Machine-learning estimates, not calculations

formula & theory & remark & work of separation (WoS) [J/m2] \\
\hline
V8N(100) on CaSe(100) & surrogate r²SCAN+rVV10 & this method failed a lab check: work of separation & 1.5 \\
P63/mmc PtSn(10-11) on P4/mbm Nb3B2(100) & surrogate r²SCAN+rVV10 & - & 3.9 \\